amorphous 58.7Sc2O3·41.3SiO2 / ML-r²SCAN+rVV10 (remark: a learned potential made the glass) / Young's modulus 116 GPa
amorphous 44ZnO·29SnO2·27WO3 / ML-r²SCAN+rVV10 (remark: a learned potential made the glass) / Young's modulus 80 GPa